Pd(110)–ML α-In₂Se₃ (octahedral In down) interface
functional: ML-r2SCAN+rVV10
unrelaxed work of separation W_sep: 1.82 J m-2

Ta(110)–ML GeSe interface
functional: ML-r2SCAN+rVV10
unrelaxed work of separation W_sep: 4.73 J m-2

monolayer MoS2 on Co(0001)
functional: ML-r2SCAN+rVV10
unrelaxed work of separation W_sep: 1.32 J m-2

NbC(100)–ML PtSe₂ interface
functional: ML-r2SCAN+rVV10
unrelaxed work of separation W_sep: 1.00 J m-2

Al(111)–ML MoSSe (Se side down) interface
functional: ML-r2SCAN+rVV10
unrelaxed work of separation W_sep: 0.41 J m-2

monolayer TiS3 on PtTe
functional: ML-r2SCAN+rVV10
unrelaxed work of separation W_sep: 0.34 J m-2

monolayer MoS2 on TiSe2
functional: ML-r2SCAN+rVV10
unrelaxed work of separation W_sep: 0.28 J m-2

Nb(110)–ML MoSi₂N₄ interface
functional: ML-r2SCAN+rVV10
unrelaxed work of separation W_sep: 0.49 J m-2